Hg2Te5(110) (#216) by ML-r²SCAN => VBM depth below vacuum 5.04 eV
Mg4ZrN4 (P-1), Nb on Zr's site by ML-DD-RSH-CAM (remark: further charges may be stable) => E(+1/0) - E_VBM 2.77 eV
Ca3GaB4 (#47) by ML-r²SCAN => bare plasma frequency ω_pl 4.05 eV
NbCr2/Si(100), with Ag segregated at the interface by ML-r²SCAN with HSE06 band edges (remark: this method failed a lab check) => n-type Schottky barrier 0.47 eV
GdZnSn3 (#65) by ML-r²SCAN+rVV10 => predicted band gap 0.00 eV
Ni(111) bonded to rock salt-structured VN(001) by ML-r²SCAN+rVV10 (remark: this method failed a lab check) => work of interfacial separation per unit area 2.58 J m⁻²
Sr0.5Ca0.5SnO3/NaTaO3 heterostructure, coherently strained to (001)-oriented SrTiO3 by an ML model of a dielectric-dependent hybrid + SOC (remark: this method failed a lab check) => valence band offset (Sr0.5Ca0.5SnO3 relative to NaTaO3) -0.32 eV
LaYSc6 (#187) by ML-r²SCAN => bare plasma frequency ω_pl 2.21 eV
Td-MoTe2 contact to 1L-ZrSe3 by ML-r²SCAN+rVV10 => unrelaxed separation energy per unit area 0.31 J m⁻²
Rb3YBi2 (#72) by ML-r²SCAN => G 5.6 GPa
CsInS2(110) (#15), from the bulk band edges by ML-HSE => VBM depth below vacuum 4.79 eV
PaIr3(110) [Pm-3m] on CuI(110) [F-43m] by ML-r²SCAN+rVV10 with HSE06 band edges (remark: this method failed a lab check) => n-type Schottky barrier 1.62 eV
Sn6PtTe2 (#189), Te vacancy (V_Te) diffusion, path: the easiest by ML-r²SCAN on a learned potential's paths => diffusion energy barrier 1.12 eV
ScNbO4(010) [P2/c] on a GaSb(100) [F-43m] substrate by ML-r²SCAN+rVV10 (remark: this method failed a lab check) => interface separation energy 0.61 J m⁻²
film of MoSr on amorphous HfO2 by ML-r²SCAN (remark: a learned potential made the glass) => unrelaxed interfacial separation energy per unit area 2.50 J m⁻²
InGaAs (50% In)/InGaP (75% In) heterostructure, coherently strained to (001)-oriented In0.375Al0.625As by ML-HSE06 + SOC (remark: this method failed a lab check) => valence band offset (In0.5Ga0.5As relative to In0.75Ga0.25P) 0.44 eV
Ag3NSeO3 (#161), Cd_Ag by ML-HSE (remark: further charges may be stable) => E(+1/0) - E_VBM 1.82 eV
AlZn6Fe4Ge2B (#3) by ML-r²SCAN => direction-averaged coefficient of linear thermal expansion (CLTE) at 300 K 15.5 10⁻⁶/K
a-Si0.72Ta0.28OxNy (N/(N+O) = 0.23) by ML-r²SCAN (remark: a learned potential made the glass) => predicted band gap including tail states 2.56 eV
a-B–N–H (35 at.% B, 31 at.% N and 34 at.% H, density 2.341 g/cm³) by ML-r²SCAN+rVV10 (remark: a learned potential made the glass) => modulus of elasticity in tension 257 GPa
MgGa2GeN4 (I-42m), Hf on Ge's site, in the growth that favours it most by ML-r²SCAN with HSE06 band edges (remark: further charges may be stable) => midgap formation energy 0.98 eV
Ba3AlN3 (#14) by ML-r²SCAN+rVV10 => G 23.2 GPa
KLi2VS4 (#121) by ML-r²SCAN, without spin-orbit coupling, over all directions => electron effective mass 1.72 mₑ
CuMnAsF (#129), pair of As_Mn and Mn_As antisite defects, charge: 0 by ML-r²SCAN => antisite pair formation energy (nearby sites) 2.60 eV
C14H38N8YO12 (#2) by ML-r²SCAN+rVV10 => valence-band hole effective mass 18.7 mₑ
NiCu7O8 (P3m1), Cu on Ni's site, in the growth that favours it most by ML-r²SCAN with HSE06 band edges (remark: further charges may be stable) => midgap formation energy 0.25 eV
WH6TaGe16 (#35) by ML-r²SCAN => formation energy per atom 0.12 eV/atom
ordered Ca2ZnSb0.5P1.5 (#47), Zn vacancy (V_Zn) diffusion, ion charge: 2, path: the easiest by ML-r²SCAN+rVV10 on a learned potential's paths => diffusion energy barrier 0.96 eV
Ca2O3 (P21/c), (10-1) surface by ML-r²SCAN => specific surface energy 0.76 J m⁻²
In0.8125Al0.1875As0.5625P0.4375/HgMgS (37.5% Hg) heterostructure, coherently strained to (001)-oriented GaAs by ML-HSE06 + SOC (remark: this method failed a lab check) => valence band offset (In0.8125Al0.1875As0.5625P0.4375 relative to Hg0.375Mg0.625S) 1.40 eV
NbV2O6(001) (#136) by ML-r²SCAN => work function Φ 4.15 eV
ordered ZnTe0.5S1.5 (#8) by ML-r²SCAN+rVV10 (remark: without LO-TO splitting) => ω_max(Γ) 355 cm^-1